Values estimated by a neural network for materials that may not exist (not first-principles results)

Calculations on the (010) surface plane of Na3NbSe4 (Fdd2) (from the bulk band edges) with ML-r²SCAN+rVV10 yield an ionization energy of 5.48 eV.
Calculations on Fe2Co3NiGaSi (Pmn21) with ML-DFT-r2SCAN yield an energy of formation of -0.27 eV/atom.
Calculations on the (211) surface plane of Ti4WIr3 (Im-3m) with ML-r²SCAN+D4 yield a work function of 3.98 eV.
With ML-DFT-r2SCAN, we obtain for Mn3Mo/amorphous SiO2 (remark: a learned potential made the glass) a unrelaxed work of separation of 1.51 J/m².
Calculations on TmAgW2O8 (I-4) with ML-PBEsol+U yield a static permittivity of 14.8.
With ML-DFT-r2SCAN, we obtain for the (101) surface plane of Sr3Lu6Zr2Sc2O19 (Pnma) an ionization energy of 5.16 eV.
With ML-r²SCAN+U, we obtain for La2FeSbO7 (Imma) (remark: without LO-TO splitting) a top optical phonon of 719 cm-1.
Calculations on MgPtSeN2O9 (P3m1) with ML-r²SCAN+rVV10 yield an estimated band gap of 1.95 eV.
With ML-r²SCAN+U+rVV10, we obtain for Co3W2O5(OH)4 (P31m) a hole mass of 6.7 m_e.
Calculations on WN(10-10) on NaRhO2(10-14) with ML-r²SCAN+rVV10 (remark: this method failed a lab check) yield a work of separation of 2.16 J/m².
With ML-r²SCAN+rVV10 with HSE06 band edges, we obtain for Ga replacing Zn in zinc selenide (P6_3mc) (under the most favorable growth conditions for the defect) (remark: further charges may be stable) a formation energy with Fermi level in mid gap of -0.05 eV.
Calculations on AgYCaBr6 (P-31c) with ML-r²SCAN+rVV10 yield a hole mass of 1.82 m_e.